| Crystal | Functional | Remark | Result |
|---|---|---|---|
| Ca0.5Pb0.5TiO3/LaAl0.75Lu0.25O3 on Ba0.5Ca0.5TiO3(001) | an ML model of a dielectric-dependent hybrid+SOC | this method failed a lab check | E$_v$(Ca$_{0.5}$Pb$_{0.5}$TiO$_3$) - E$_v$(LaAl$_{0.75}$Lu$_{0.25}$O$_3$) 1.11 eV |
| junction between Ba$_{0.5}$Sr$_{0.5}$Sn$_{0.25}$Ge$_{0.75}$O$_3$ and Ba$_{0.5}$Pb$_{0.5}$Sn$_{0.25}$Ti$_{0.75}$O$_3$ on a (001) PbZr$_{0.25}$Ti$_{0.75}$O$_3$ substrate | an ML model of a dielectric-dependent hybrid+SOC | this method failed a lab check | E$_v$(Ba$_{0.5}$Sr$_{0.5}$Sn$_{0.25}$Ge$_{0.75}$O$_3$) - E$_v$(Ba$_{0.5}$Pb$_{0.5}$Sn$_{0.25}$Ti$_{0.75}$O$_3$) -0.56 eV |
| junction between PbZr$_{0.25}$Sn$_{0.75}$O$_3$ and Sr$_{0.5}$Pb$_{0.5}$SnO$_3$ on a (001) LaSc$_{0.25}$In$_{0.75}$O$_3$ substrate | an ML model of a dielectric-dependent hybrid+SOC | this method failed a lab check | E$_v$(PbZr$_{0.25}$Sn$_{0.75}$O$_3$) - E$_v$(Sr$_{0.5}$Pb$_{0.5}$SnO$_3$) 0.13 eV |
| junction between KTaO$_3$ and AgTaO$_3$ on a (001) PbZrO$_3$ substrate | an ML model of a dielectric-dependent hybrid+SOC | this method failed a lab check | E$_v$(KTaO$_3$) - E$_v$(AgTaO$_3$) -0.36 eV |
| Ba0.5Ca0.5GeO3/KNbO3 on Sr0.5Pb0.5Hf0.5Sn0.5O3(001) | an ML model of a dielectric-dependent hybrid+SOC | this method failed a lab check | E$_v$(Ba$_{0.5}$Ca$_{0.5}$GeO$_3$) - E$_v$(KNbO$_3$) 0.03 eV |
| junction between β-Al$_{1.25}$Ga$_{0.75}$O$_3$ and β-Al$_{1.25}$In$_{0.5}$Ga$_{0.25}$O$_3$ on a (001) β-Ga$_2$O$_3$ substrate | an ML model of a dielectric-dependent hybrid+SOC | this method failed a lab check | E$_v$(β-Al$_{1.25}$Ga$_{0.75}$O$_3$) - E$_v$(β-Al$_{1.25}$In$_{0.5}$Ga$_{0.25}$O$_3$) -0.12 eV |
| junction between β-In$_{0.5}$Ga$_{1.5}$O$_3$ and β-AlIn$_{0.25}$Ga$_{0.75}$O$_3$ on a (−201) β-AlIn$_{0.25}$Ga$_{0.75}$O$_3$ substrate | an ML model of a dielectric-dependent hybrid+SOC | this method failed a lab check | E$_v$(β-In$_{0.5}$Ga$_{1.5}$O$_3$) - E$_v$(β-AlIn$_{0.25}$Ga$_{0.75}$O$_3$) 0.40 eV |
| PbSnO3/SrZrO3 on SrZr0.25Hf0.75O3(001) | an ML model of a dielectric-dependent hybrid+SOC | this method failed a lab check | E$_v$(PbSnO$_3$) - E$_v$(SrZrO$_3$) 0.97 eV |
| β-AlGaO3/β-In0.25Ga1.75O3 on β-Al1.5Ga0.5O3(010) | an ML model of a dielectric-dependent hybrid+SOC | this method failed a lab check | E$_v$(β-AlGaO$_3$) - E$_v$(β-In$_{0.25}$Ga$_{1.75}$O$_3$) -0.04 eV |
| junction between β-Al$_{0.5}$In$_{0.5}$GaO$_3$ and β-Al$_{0.5}$Ga$_{1.5}$O$_3$ on a (001) β-Ga$_2$O$_3$ substrate | an ML model of a dielectric-dependent hybrid+SOC | this method failed a lab check | E$_v$(β-Al$_{0.5}$In$_{0.5}$GaO$_3$) - E$_v$(β-Al$_{0.5}$Ga$_{1.5}$O$_3$) 0.20 eV |
| junction between KTaO$_3$ and AgTaO$_3$ on a (001) LaAl$_{0.75}$Sc$_{0.25}$O$_3$ substrate | an ML model of a dielectric-dependent hybrid+SOC | this method failed a lab check | E$_v$(KTaO$_3$) - E$_v$(AgTaO$_3$) -0.96 eV |
| junction between β-Al$_{0.25}$In$_{0.25}$Ga$_{1.5}$O$_3$ and β-AlGaO$_3$ on a (010) β-Al$_{0.5}$In$_{0.25}$Ga$_{1.25}$O$_3$ substrate | an ML model of a dielectric-dependent hybrid+SOC | this method failed a lab check | E$_v$(β-Al$_{0.25}$In$_{0.25}$Ga$_{1.5}$O$_3$) - E$_v$(β-AlGaO$_3$) 0.01 eV |
| junction between K$_{0.5}$Na$_{0.5}$NbO$_3$ and Ba$_{0.5}$Sr$_{0.5}$TiO$_3$ on a (001) NdScO$_3$ substrate | an ML model of a dielectric-dependent hybrid+SOC | this method failed a lab check | E$_v$(K$_{0.5}$Na$_{0.5}$NbO$_3$) - E$_v$(Ba$_{0.5}$Sr$_{0.5}$TiO$_3$) -0.14 eV |
| junction between LaScO$_3$ and PbSnO$_3$ on a (001) Ba$_{0.5}$Ca$_{0.5}$Hf$_{0.25}$Sn$_{0.75}$O$_3$ substrate | an ML model of a dielectric-dependent hybrid+SOC | this method failed a lab check | E$_v$(LaScO$_3$) - E$_v$(PbSnO$_3$) -0.53 eV |
| junction between β-Al$_{0.5}$Ga$_{1.5}$O$_3$ and β-AlIn$_{0.5}$Ga$_{0.5}$O$_3$ on a (010) β-Ga$_2$O$_3$ substrate | an ML model of a dielectric-dependent hybrid+SOC | this method failed a lab check | E$_v$(β-Al$_{0.5}$Ga$_{1.5}$O$_3$) - E$_v$(β-AlIn$_{0.5}$Ga$_{0.5}$O$_3$) 0.12 eV |
| junction between KTaO$_3$ and SrHfO$_3$ on a (001) SrHf$_{0.25}$Ti$_{0.75}$O$_3$ substrate | an ML model of a dielectric-dependent hybrid+SOC | this method failed a lab check | E$_v$(KTaO$_3$) - E$_v$(SrHfO$_3$) 0.17 eV |
| junction between BaHf$_{0.75}$Ti$_{0.25}$O$_3$ and Ba$_{0.5}$Pb$_{0.5}$Hf$_{0.75}$Ti$_{0.25}$O$_3$ on a (001) BaSn$_{0.75}$Ge$_{0.25}$O$_3$ substrate | an ML model of a dielectric-dependent hybrid+SOC | this method failed a lab check | E$_v$(BaHf$_{0.75}$Ti$_{0.25}$O$_3$) - E$_v$(Ba$_{0.5}$Pb$_{0.5}$Hf$_{0.75}$Ti$_{0.25}$O$_3$) -0.71 eV |
| junction between YAl$_{0.5}$Sc$_{0.5}$O$_3$ and PbSn$_{0.25}$Ti$_{0.75}$O$_3$ on a (001) Na$_{0.5}$Ag$_{0.5}$SbO$_3$ substrate | an ML model of a dielectric-dependent hybrid+SOC | this method failed a lab check | E$_v$(YAl$_{0.5}$Sc$_{0.5}$O$_3$) - E$_v$(PbSn$_{0.25}$Ti$_{0.75}$O$_3$) -1.21 eV |
| junction between K$_{0.5}$Na$_{0.5}$Nb$_{0.5}$Sb$_{0.5}$O$_3$ and SrZr$_{0.5}$Sn$_{0.5}$O$_3$ on a (001) GdScO$_3$ substrate | an ML model of a dielectric-dependent hybrid+SOC | this method failed a lab check | E$_v$(K$_{0.5}$Na$_{0.5}$Nb$_{0.5}$Sb$_{0.5}$O$_3$) - E$_v$(SrZr$_{0.5}$Sn$_{0.5}$O$_3$) 0.21 eV |
| junction between β-Ga$_2$O$_3$ and β-Al$_{1.5}$In$_{0.5}$O$_3$ on a (−201) β-Al$_{1.25}$In$_{0.25}$Ga$_{0.5}$O$_3$ substrate | an ML model of a dielectric-dependent hybrid+SOC | this method failed a lab check | E$_v$(β-Ga$_2$O$_3$) - E$_v$(β-Al$_{1.5}$In$_{0.5}$O$_3$) 0.00 eV |
| junction between KTa$_{0.25}$Nb$_{0.75}$O$_3$ and KTaO$_3$ on a (001) Ba$_{0.5}$Pb$_{0.5}$SnO$_3$ substrate | an ML model of a dielectric-dependent hybrid+SOC | this method failed a lab check | E$_v$(KTa$_{0.25}$Nb$_{0.75}$O$_3$) - E$_v$(KTaO$_3$) 0.16 eV |
| junction between SrTiO$_3$ and Ba$_{0.5}$Ca$_{0.5}$SnO$_3$ on a (001) K$_{0.5}$Na$_{0.5}$Ta$_{0.5}$Nb$_{0.5}$O$_3$ substrate | an ML model of a dielectric-dependent hybrid+SOC | this method failed a lab check | E$_v$(SrTiO$_3$) - E$_v$(Ba$_{0.5}$Ca$_{0.5}$SnO$_3$) 1.01 eV |
| junction between PbHf$_{0.25}$Ti$_{0.75}$O$_3$ and PbTiO$_3$ on a (001) BaTi$_{0.25}$Ge$_{0.75}$O$_3$ substrate | an ML model of a dielectric-dependent hybrid+SOC | this method failed a lab check | E$_v$(PbHf$_{0.25}$Ti$_{0.75}$O$_3$) - E$_v$(PbTiO$_3$) -0.12 eV |
| KTa0.75Nb0.25O3/Ba0.5Sr0.5Zr0.25Ti0.75O3 on Sr0.5Ca0.5Zr0.25Ti0.75O3(001) | an ML model of a dielectric-dependent hybrid+SOC | this method failed a lab check | E$_v$(KTa$_{0.75}$Nb$_{0.25}$O$_3$) - E$_v$(Ba$_{0.5}$Sr$_{0.5}$Zr$_{0.25}$Ti$_{0.75}$O$_3$) -0.26 eV |
| junction between BiGaO$_3$ and NaNbO$_3$ on a (001) KTa$_{0.5}$Nb$_{0.5}$O$_3$ substrate | an ML model of a dielectric-dependent hybrid+SOC | this method failed a lab check | E$_v$(BiGaO$_3$) - E$_v$(NaNbO$_3$) 0.70 eV |
| β-AlIn0.5Ga0.5O3/β-Al0.75Ga1.25O3 on β-Ga2O3(010) | an ML model of a dielectric-dependent hybrid+SOC | this method failed a lab check | E$_v$(β-AlIn$_{0.5}$Ga$_{0.5}$O$_3$) - E$_v$(β-Al$_{0.75}$Ga$_{1.25}$O$_3$) -0.07 eV |
| junction between NaTa$_{0.25}$Sb$_{0.75}$O$_3$ and NaTa$_{0.75}$Nb$_{0.25}$O$_3$ on a (001) La$_{0.5}$Bi$_{0.5}$Al$_{0.75}$Sc$_{0.25}$O$_3$ substrate | an ML model of a dielectric-dependent hybrid+SOC | this method failed a lab check | E$_v$(NaTa$_{0.25}$Sb$_{0.75}$O$_3$) - E$_v$(NaTa$_{0.75}$Nb$_{0.25}$O$_3$) -0.51 eV |
| junction between KNbO$_3$ and KNb$_{0.25}$Sb$_{0.75}$O$_3$ on a (001) BaHf$_{0.25}$Ti$_{0.75}$O$_3$ substrate | an ML model of a dielectric-dependent hybrid+SOC | this method failed a lab check | E$_v$(KNbO$_3$) - E$_v$(KNb$_{0.25}$Sb$_{0.75}$O$_3$) 0.39 eV |
| KTaO3/BiAl0.25Sc0.75O3 on BiScO3(001) | an ML model of a dielectric-dependent hybrid+SOC | this method failed a lab check | E$_v$(KTaO$_3$) - E$_v$(BiAl$_{0.25}$Sc$_{0.75}$O$_3$) -0.74 eV |
| junction between KTa$_{0.5}$Sb$_{0.5}$O$_3$ and Sr$_{0.5}$Ca$_{0.5}$ZrO$_3$ on a (001) BaSn$_{0.5}$Ti$_{0.5}$O$_3$ substrate | an ML model of a dielectric-dependent hybrid+SOC | this method failed a lab check | E$_v$(KTa$_{0.5}$Sb$_{0.5}$O$_3$) - E$_v$(Sr$_{0.5}$Ca$_{0.5}$ZrO$_3$) 0.05 eV |
| junction between Ca$_{0.5}$Pb$_{0.5}$ZrO$_3$ and K$_{0.5}$Na$_{0.5}$NbO$_3$ on a (001) Sr$_{0.5}$Ca$_{0.5}$Zr$_{0.75}$Ti$_{0.25}$O$_3$ substrate | an ML model of a dielectric-dependent hybrid+SOC | this method failed a lab check | E$_v$(Ca$_{0.5}$Pb$_{0.5}$ZrO$_3$) - E$_v$(K$_{0.5}$Na$_{0.5}$NbO$_3$) 0.89 eV |
| junction between Ba$_{0.5}$Sr$_{0.5}$ZrO$_3$ and LaLuO$_3$ on a (001) K$_{0.5}$Ag$_{0.5}$NbO$_3$ substrate | an ML model of a dielectric-dependent hybrid+SOC | this method failed a lab check | E$_v$(Ba$_{0.5}$Sr$_{0.5}$ZrO$_3$) - E$_v$(LaLuO$_3$) -0.91 eV |